{"compound": "rhombohedral Mn₃B₇O₁₃Cl", "space_group": "R3c", "method": "ML-r2SCAN+U", "estimated direct-gap volume deformation potential aV [eV]": 0.62}
{"compound": "monoclinic La₃NTe₃", "space_group": "C2/m", "method": "ML-r2SCAN+rVV10", "estimated direct-gap volume deformation potential aV [eV]": 2.70}